Machine-learning estimates, not calculations

1. HfO2 in Pca21, Nb on Hf's site next to Nb on Hf's site: ML-DFT-HSE06 complex binding energy for Nb_Hf (q = -3) + Nb_Hf (q = -2) ⇌ (Nb_Hf–Nb_Hf) (q = -5) (positive if bound) -0.28 eV